Estimates for ideal, clean interfaces

crystal; method; remark; ideal work of separation [J/m²]
Co2MnSi(110) (Fm-3m)/Zr2Si(001) (I4/mcm) junction; ML-r2SCAN+rVV10; -; 3.84
Pt(100) (Fm-3m)/Zn2SnO4(001) (Imma) [spinel (100)] junction; ML-r2SCAN+rVV10; this method failed a lab check: work of separation; 2.04